Machine-learning estimates, not calculations

With ML-estimated r2SCAN+rVV10, we obtain for hexagonal Co (10-11) on Co2Si (001) a separation work of 4.24 J/m2.
With ML-estimated r2SCAN+rVV10, we obtain for HfSi (210) on LaBO3 (101) (remark: this method failed a lab check: work of separation) a separation work of 1.22 J/m2.
Calculations on Cmcm SrSn(001) on Pm-3m ZrRu(110) with ML-estimated r2SCAN+rVV10 yield a separation work of 2.09 J/m2.
Calculations on TlSbTe2 (0001) on RbHoS2 (10-14) with ML-estimated r2SCAN+rVV10 yield a separation work of 0.32 J/m2.
Calculations on PtSe2 (0001) on ZrGe (110) with ML-estimated r2SCAN+rVV10 yield a separation work of 0.9 J/m2.
With ML-estimated r2SCAN+rVV10, we obtain for Pt (001)/TiSi2 (111) (C54 structure) (remark: this method has passed no lab check, and failed one on pairs that react) an ideal work of separation (W_sep) of 4.56 J/m2.
Calculations on CoAl (111) on GaAs (111)B with ML-estimated r2SCAN+rVV10 (remark: this method failed a lab check: work of separation) yield a separation work of 3.46 J/m2.
Calculations on YCo5 (0001) on HfS2 (0001) with ML-estimated r2SCAN+rVV10 (remark: this method failed a lab check: work of separation) yield a separation work of 1.57 J/m2.